Properties predicted by machine learning for known or invented materials:

Zn0.375Cd0.625Se/Al0.625Ga0.375P0.5Sb0.5 on Sn(110) by ML-HSE06 + spin-orbit coupling (remark: this method failed a lab check) → ΔE_c (second layer relative to the first layer) 0.69 eV
In0.6875Al0.1875Ga0.125As/InAs1−xPx (x = 0.125) heterostructure on InP(001) by ML-HSE06 + spin-orbit coupling (remark: this method failed a lab check) → ΔE_c (second layer relative to the first layer) -0.23 eV
In0.9375Al0.0625Sb/In0.125Ga0.875Sb on In0.375Al0.625Sb(110) by ML-HSE06 + spin-orbit coupling (remark: this method failed a lab check) → ΔE_c (second layer relative to the first layer) -0.29 eV
In0.3125Ga0.6875As0.0625Sb0.9375/InxAl1−xP (x = 0.6875) heterostructure on InAs(001) by ML-HSE06 + spin-orbit coupling (remark: this method failed a lab check) → ΔE_c (second layer relative to the first layer) 0.05 eV
GaAs1−xSbx (x = 0.8125)/InxAl1−xSb (x = 0.1875) heterostructure on In0.875Al0.125As(110) by ML-HSE06 + spin-orbit coupling (remark: this method failed a lab check) → ΔE_c (second layer relative to the first layer) 0.40 eV
InxAl1−xAs (x = 0.4375)/InxGa1−xAs (x = 0.1875) heterostructure on In0.375Al0.625As(001) by ML-HSE06 + spin-orbit coupling (remark: this method failed a lab check) → ΔE_c (second layer relative to the first layer) -0.49 eV
Si0.9375Sn0.0625/Si0.125Ge0.875 on Si0.25Ge0.75(001) by ML-HSE06 + spin-orbit coupling (remark: this method failed a lab check) → ΔE_c (second layer relative to the first layer) 0.62 eV
InAs/In0.125Al0.3125Ga0.5625As heterostructure on GaSb(001) by ML-HSE06 + spin-orbit coupling (remark: this method failed a lab check) → ΔE_c (second layer relative to the first layer) 0.46 eV
InAs/In0.5625Ga0.4375As0.8125Sb0.1875 heterostructure on InAs(110) by ML-HSE06 + spin-orbit coupling (remark: this method failed a lab check) → ΔE_c (second layer relative to the first layer) 0.03 eV
In0.0625Ga0.9375P0.5625Sb0.4375/GaAs1−xPx (x = 0.5625) heterostructure on GaP(110) by ML-HSE06 + spin-orbit coupling (remark: this method failed a lab check) → ΔE_c (second layer relative to the first layer) 0.47 eV
In0.1875Ga0.8125As0.625Sb0.375/In0.0625Al0.9375As0.5625Sb0.4375 heterostructure on InAs(110) by ML-HSE06 + spin-orbit coupling (remark: this method failed a lab check) → ΔE_c (second layer relative to the first layer) 0.94 eV
AlxGa1−xN (x = 0.9375)/In0.25Al0.3125Ga0.4375N heterostructure on GaN(0001) by ML-HSE06 + spin-orbit coupling (remark: this method failed a lab check) → ΔE_c (second layer relative to the first layer) -1.51 eV
MgS0.5625Se0.3125Te0.125/InxGa1−xP (x = 0.6875) heterostructure on InP(001) by ML-HSE06 + spin-orbit coupling (remark: this method failed a lab check) → ΔE_c (second layer relative to the first layer) -0.78 eV
InxGa1−xAs (x = 0.875)/GaAs1−xSbx (x = 0.9375) heterostructure on InP(001) by ML-HSE06 + spin-orbit coupling (remark: this method failed a lab check) → ΔE_c (second layer relative to the first layer) 0.98 eV
Al0.5Ga0.5As0.6875Sb0.3125/In0.6875Al0.3125As0.75Sb0.25 heterostructure on GaAs(001) by ML-HSE06 + spin-orbit coupling (remark: this method failed a lab check) → ΔE_c (second layer relative to the first layer) -0.50 eV
InAs/In0.5Al0.5As0.75P0.25 heterostructure on InP(001) by ML-HSE06 + spin-orbit coupling (remark: this method failed a lab check) → ΔE_c (second layer relative to the first layer) 0.80 eV